Estimates for ideal, clean interfaces

Nb3B4(001) [Immm]/Li2PdO2(011) [Immm] stack / ML-estimated r2SCAN+rVV10 (remark: this method failed a lab check: work of separation) / work of separation per unit area: 3.18 J m-2
Pnma PtSi(011) on P-3m1 PdTe2(0001) / ML-estimated r2SCAN+rVV10 / work of separation per unit area: 1.23 J m-2
W(111) [Pm-3n]/Ho(10-11) [P63/mmc] stack / ML-estimated r2SCAN+rVV10 / work of separation per unit area: 4.08 J m-2
SiS2(010) [Ibam]/BaWO4(001) [I41/a] stack / ML-estimated r2SCAN+rVV10 / work of separation per unit area: 0.35 J m-2
LiGa(100) [Fd-3m]/Ba2ZnAs2(010) [Ibam] stack / ML-estimated r2SCAN+rVV10 (remark: this method failed a lab check: work of separation) / work of separation per unit area: 0.79 J m-2
Co(0001)/Nb2C(01−12) interface / ML-estimated r2SCAN+rVV10 (remark: this method has passed no lab check, and failed one on pairs that react) / interface separation energy: 3.6 J m-2
CuAu(001) [P4/mmm]/SrZrO3(100) [Pm-3m] stack / ML-estimated r2SCAN+rVV10 (remark: this method failed a lab check: work of separation) / work of separation per unit area: 1.91 J m-2
C(0001) [P63/mmc]/HfO2(001) [P42/nmc] stack / ML-estimated r2SCAN+rVV10 (remark: this method failed a lab check: work of separation) / work of separation per unit area: 0.35 J m-2